Approximate values from a learned model for known or invented materials (not calculations)

Q: What does ML-DFT (r2SCAN) give for the (11-20) surface plane of zirconium nitride (ZrN3) [P63/mmc, hexagonal]?
A: The electron work function is 3.77 eV.

Q: What does ML-DFT (r2SCAN) give for the (11-1) surface plane of Ta20B8IrRh3 [P2/c, monoclinic]?
A: The electron work function is 4.20 eV.

Q: What does ML-DFT (r2SCAN) give for the (10-10) surface plane of Zr2AlN MAX phase?
A: The electron work function is 3.64 eV.

Task: estimate the ML-DFT (r2SCAN) result for the (10-13) surface plane of samarium molybdenum nitride (SmMo2N3) [P-3m1, trigonal].
Answer: electron work function 2.97 eV

Task: estimate the ML-DFT (r2SCAN) result for the (100) surface plane of Sc3Cr2Ga intermetallic [P4/mmm, tetragonal].
Answer: electron work function 3.36 eV

Task: estimate the ML-r2SCAN+rVV10 result for the (10-17) surface plane of tungsten boride (W2B3) [R-3m, rhombohedral].
Answer: electron work function 4.77 eV

Q: What does ML-DFT (r2SCAN) give for the (111) surface plane of Y4NiAu3 intermetallic [Amm2, orthorhombic]?
A: The electron work function is 3.31 eV.

Task: estimate the ML-DFT (r2SCAN) result for the (101) surface plane of Mn3Te9PdPt2 [P4/nmm, tetragonal].
Answer: electron work function 4.90 eV

Q: What does ML-DFT (r2SCAN) give for the (0001) surface plane of HfZrSe2Cl [P-3m1, trigonal]?
A: The electron work function is 3.96 eV.

Q: What does ML-DFT (r2SCAN) give for the (111) surface plane of NbZrPd2 intermetallic [I4/mmm, tetragonal]?
A: The electron work function is 3.91 eV.

Task: estimate the ML-DFT (r2SCAN) result for the (116) surface of NbPd3 [I4/mmm].
Answer: electron work function 4.54 eV

Q: What does ML-DFT (r2SCAN) give for the (10-11) surface plane of CoPb intermetallic [P6/mmm, hexagonal]?
A: The electron work function is 4.08 eV.

Task: estimate the ML-DFT (r2SCAN) result for the (114) surface plane of MgPt4In3 intermetallic [I4/mmm, tetragonal].
Answer: electron work function 4.59 eV

Task: estimate the ML-r2SCAN+rVV10 result for the (101) surface of NbFeNiAs [Pnma].
Answer: electron work function 4.43 eV

Task: estimate the ML-DFT (r2SCAN) result for the (171) surface plane of Zr4BN3 [Cmcm, orthorhombic].
Answer: electron work function 2.65 eV

Q: What does ML-DFT (r2SCAN) give for the (131) surface plane of ScZnGa6 intermetallic [Cmmm, orthorhombic]?
A: The electron work function is 4.17 eV.